Machine-learning estimates, not calculations

When FeB-type ZrGe(001) grown on anti-Ruddlesden–Popper Ca4Bi2O(001) is calculated with ML-r2SCAN+rVV10 (remark: this method failed a lab check: work of separation), the work of separation is 0.96 J/m².

When β-PbF2(111) grown on tetragonal Ba4As2O(001) is calculated with ML-r2SCAN+rVV10, the work of separation is 0.64 J/m².

We ran ML-r2SCAN+rVV10 on orthorhombic BaAu2P4(001) grown on tetragonal MgF2(110) and found that its work of separation is 0.5 J/m².

When hexagonal Ta2AlC(0001) grown on rhombohedral LaAlO3(11-20) is calculated with ML-r2SCAN+rVV10 (remark: this method failed a lab check: work of separation), the work of separation is 2.07 J/m².

We ran ML-r2SCAN+rVV10 on I4/mmm HfH2(112) on P213 OsSi(100) (remark: this method failed a lab check: work of separation) and found that its work of separation is 3.7 J/m².

When L12 ThRh3(110) grown on cubic MgRh2O4(111) is calculated with ML-r2SCAN+rVV10 (remark: this method failed a lab check: work of separation), the work of separation is 3.5 J/m².

When I4/mcm Ta5Si3(101) on P6/mmm BaAg5(11-21) is calculated with ML-r2SCAN+rVV10, the work of separation is 2.65 J/m².

When trigonal Ni2In3(10-10) grown on orthorhombic PtSi(011) is calculated with ML-r2SCAN+rVV10, the work of separation is 2.48 J/m².

We ran ML-r2SCAN+rVV10 on CsCl-type NdHg(111) grown on cubic CoSi(111) and found that its work of separation is 3 J/m².

When hexagonal Mg(0001) grown on hexagonal AuSn(0001) is calculated with ML-r2SCAN+rVV10, the work of separation is 2.17 J/m².

We ran ML-r2SCAN+rVV10 on face-centered cubic Ni(110) grown on tetragonal AgYTe2(100) (remark: this method failed a lab check: work of separation) and found that its work of separation is 2.04 J/m².

When P42/mnm TaO2(100) on Pnma TiSi(110) is calculated with ML-r2SCAN+rVV10, the work of separation is 1.67 J/m².